Learned estimates of DFT results for materials that may not exist (not simulated directly):

Within ML-r2SCAN+rVV10 with HSE06 band edges, FeCo(110) on SiS2(110), lattice match 2 (remark: this method failed a lab check) is found to have an n-type SBH of 1.33 eV. Mo(110) on KCl(100) was studied in ML-r2SCAN+rVV10 with HSE06 band edges (remark: this method failed a lab check), where its n-type SBH equals 1.78 eV. Pd2B(101) on t-ZrO2(001) was studied in ML-r2SCAN+rVV10 with HSE06 band edges (remark: this method failed a lab check), where its n-type SBH equals 1.45 eV. FeCo(110) on t-HfO2(001) was studied in ML-r2SCAN+rVV10 with HSE06 band edges (remark: this method failed a lab check), where its n-type SBH equals 1.84 eV. Within ML-r2SCAN+rVV10 with HSE06 band edges, PdCu3(110) on YCuS2(100) (remark: this method failed a lab check) is found to have an n-type SBH of 1.00 eV. Within ML-r2SCAN+rVV10 with HSE06 band edges, V3B2(100) on RbLaO2(0001) (remark: this method failed a lab check) is found to have an n-type SBH of 3.97 eV. Within ML-r2SCAN+rVV10 with HSE06 band edges, Pd2Si(11-21) on CaAgP(10-10) (remark: this method failed a lab check) is found to have an n-type SBH of 0.08 eV. LaBi(100) on KBr(100) was studied in ML-r2SCAN+rVV10 with HSE06 band edges (remark: this method failed a lab check), where its n-type SBH equals 1.54 eV. VH2(111) on FeP2(010) was studied in ML-r2SCAN+rVV10 with HSE06 band edges (remark: this method failed a lab check), where its n-type SBH equals 0.23 eV. Within ML-r2SCAN+rVV10 with HSE06 band edges, Pd3Sn(100) on NdOCl(001) (remark: this method failed a lab check; 4f levels left out) is found to have an n-type SBH of 2.44 eV. Ti(10-10) on Te2SO7(010) was studied in ML-r2SCAN+rVV10 with HSE06 band edges (remark: this method failed a lab check), where its n-type SBH equals 2.23 eV. Pt(100) on InP(111)B was studied in ML-r2SCAN+rVV10 with HSE06 band edges (remark: this method failed a lab check), where its n-type SBH equals 0.52 eV. Within ML-r2SCAN+rVV10 with HSE06 band edges, Pt3Ge(112) on CaTiO3(001) (remark: this method failed a lab check) is found to have an n-type SBH of 0.68 eV. Ru(10-10) on monoclinic SiS2(001) was studied in ML-r2SCAN+rVV10 with HSE06 band edges (remark: this method failed a lab check), where its n-type SBH equals 1.84 eV. Within ML-r2SCAN+rVV10 with HSE06 band edges, Sn(110) on AgGaS2(110), lattice match 3 (remark: this method failed a lab check) is found to have an n-type SBH of 0.92 eV. Pt2Si(100) on SrTiO3(100) was studied in ML-r2SCAN+rVV10 with HSE06 band edges (remark: this method failed a lab check), where its n-type SBH equals 0.56 eV. Within ML-r2SCAN+rVV10 with HSE06 band edges, MoSi2(101) on CaS(100), lattice match 2 (remark: this method failed a lab check) is found to have an n-type SBH of 1.20 eV. Ag3Sn(100) on Sb2S3(100) was studied in ML-r2SCAN+rVV10 with HSE06 band edges (remark: this method failed a lab check), where its n-type SBH equals 0.38 eV. Within ML-r2SCAN+rVV10 with HSE06 band edges, LaMg(100) on MgTe2O5(010) (remark: this method failed a lab check) is found to have an n-type SBH of 1.15 eV. Within ML-r2SCAN+rVV10 with HSE06 band edges, Cr3Si(110) on tetragonal BaTiO3(110) (remark: this method failed a lab check) is found to have an n-type SBH of 0.05 eV. Within ML-r2SCAN+rVV10 with HSE06 band edges, FeRh(110) on Sb2Te3(0001) (remark: this method failed a lab check) is found to have an n-type SBH of -0.22 eV. Within ML-r2SCAN+rVV10 with HSE06 band edges, Fm-3m ZrC(100) on I4/mmm Ba2SnO4(001) (remark: this method failed a lab check) is found to have an n-type SBH of 1.09 eV. Within ML-r2SCAN+rVV10 with HSE06 band edges, ErSb(100) on IrSb3(110) (remark: this method failed a lab check; 4f levels left out) is found to have an n-type SBH of 0.79 eV. NiAl(110) on CaF2(110) was studied in ML-r2SCAN+rVV10 with HSE06 band edges (remark: this method failed a lab check), where its n-type SBH equals 3.04 eV. Within ML-r2SCAN+rVV10 with HSE06 band edges, CuTe(001) on Cu2ZnGeSe4(101) (remark: this method failed a lab check) is found to have an n-type SBH of 0.23 eV. MoSi2(110) on CuPN2(101) was studied in ML-r2SCAN+rVV10 with HSE06 band edges (remark: this method failed a lab check), where its n-type SBH equals 1.98 eV. Within ML-r2SCAN+rVV10 with HSE06 band edges, P4/mmm CoPt(100) on Cmc21 Rb2Se3(110) (remark: this method failed a lab check) is found to have an n-type SBH of 0.95 eV. Within ML-r2SCAN+rVV10 with HSE06 band edges, Pt6Si5(001) on Sr2PdO3(001), lattice match 2 (remark: this method failed a lab check) is found to have an n-type SBH of 0.49 eV. Within ML-r2SCAN+rVV10 with HSE06 band edges, RuAl(100) on B(10-11) (remark: this method failed a lab check) is found to have an n-type SBH of 1.38 eV. Fm-3m Co2FeAl(110) on Pa-3 MgTe2(110) was studied in ML-r2SCAN+rVV10 with HSE06 band edges (remark: this method failed a lab check), where its n-type SBH equals 0.81 eV. Within ML-r2SCAN+rVV10 with HSE06 band edges, RuB2(001) on BaZrO3(100) (remark: this method failed a lab check) is found to have an n-type SBH of 1.64 eV. Nb6C5(110) on AlInN2(110) [wurtzite (10-10)] was studied in ML-r2SCAN+rVV10 with HSE06 band edges (remark: this method failed a lab check), where its n-type SBH equals 0.23 eV.